MgMnBAs$_{15}$ (I2$_1$2$_1$2$_1$) was studied in ML-r2SCAN shifted to the HSE06 gap, where its predicted onset above band gap equals 0.206 eV.
Within ML-DFT-r2SCAN, Ca4Ru4S11 (P1) is found to have a widest phonon gap of 15 cm-1.